Estimates for ideal, clean interfaces

Compound & Functional & Remark & Work of separation W_sep [J/m^2] \\
\hline
Pnnm OsSb2(010) on F-43m ScNiBi(110) & ML-predicted r2SCAN+rVV10 & - & 1.84 \\
TmAu(111)/nickel ditelluride (0001) & ML-predicted r2SCAN+rVV10 & - & 1.93 \\
silicon diselenide (110)/gallium arsenide (100) & ML-predicted r2SCAN+rVV10 & - & 0.31 \\
TiRe(100)/barium calcium tungstate (001) & ML-predicted r2SCAN+rVV10 & this method failed a lab check: work of separation & 3 \\